Machine-learning estimates (not simulated directly)

[ML-r2SCAN] WRuRhCo (Pmmm): unscreened plasma frequency = 4.70 eV
[ML-r²SCAN+rVV10] triclinic Gd₆Mg₂HgS₁₂ (P1, triclinic): hole effective mass = 1.56 mₑ